A fitted model's guesses for possibly hypothetical materials (not calculations)

We ran ML-DFT-r2SCAN on Mn₂CaAl₂Si₂ in R-3m and found that its predicted band gap is 0.0 eV.

We ran ML-DFT-r2SCAN on Tl₃I₃F₂ in P4/mmm and found that its electronic permittivity is 5.0.

We ran ML-DFT-r2SCAN on V₅Ge₃C in P6₃/mcm and found that its predicted band gap is 0.0 eV.

We ran ML-r2SCAN with HSE06 band edges on Si on Sb's site in ZrRhSb in F-43m (in the growth that favours it most) (remark: further charges may be stable) and found that its formation energy with Fermi level in mid gap is 0.4 eV.